Crystal	Space group	System	Method	Remark	Trap level Et − Ev (0/+) [eV]
La3AlO6	P-1, no. 2	point defect Zr_La	ML-r2SCAN with HSE06 band edges	further charges may be stable	5.00
Ca2(Se2O5)(SeO3)	P-1	Br on O's site	ML-r2SCAN with HSE06 band edges	further charges may be stable	2.50
LiScSnF6	P312, no. 149	point defect Sn_Li	ML-DD-RSH-CAM	further charges may be stable	5.03
Cu2S2O7	C2/c, no. 15	point defect Vac_O	ML-HSE06	further charges may be stable	0.17